At the ML-DFT-r2SCAN level, Ag$_2$Cr$_3$SnS$_8$ (#17) shows a CBM effective mass of 0.69 m₀.